Predictions of a model fitted to DFT (not calculations):

ML-r²SCAN+rVV10 run on Sr2CuSn6 in Amm2, no. 38 finished: minimum unscreened ħω_p over polarizations = 1.6 eV
ML-DFT (r2SCAN) run on Ce3Ag2Ga4 in Cm, no. 8 finished: Poisson's ratio σ = 0.25
ML-r²SCAN+U run on Li9NiCo5Ge5O20 in Pc, no. 7 finished: volume per atom = 11 Å³ per atom
ML-DFT (r2SCAN) run on La6Mn2VS14 in P3 finished: bulk modulus = 62 GPa
ML-DFT (r2SCAN) run on SrMg4Zn3O8 in R-3, no. 148 finished: polaronic binding energy of a hole = 356 meV
ML-hybrid DFT (HSE06) run on LiLaMgGaN3 in C2/m, no. 12 finished: estimated minimum direct energy gap = 2.9 eV
ML-DFT (r2SCAN) run on Sc4AgAl3 in P4/mmm, no. 123 finished: ratio of bulk to shear moduli (K/G) = 2.0
ML-r²SCAN+rVV10 with HSE06 band edges run on SiB3 (010) [Imma] on Dy2O3 (110) [Ia-3] (remark: 4f levels left out) finished: conduction band offset (SiB3 relative to Dy2O3) = -0.7 eV